ML estimates for real and hypothetical materials.

According to ML-r²SCAN+rVV10, B₂BeTe₃ (P6₃mc, hexagonal) has an isotopically pure average lattice thermal conductivity at 300 K (r2SCAN, BTE) of 71 W m-1 K-1.
At the ML-r2SCAN level, Mg2OS (Pmmn) shows an isotopically pure average lattice thermal conductivity at 300 K (r2SCAN, BTE) of 9.4 W m-1 K-1.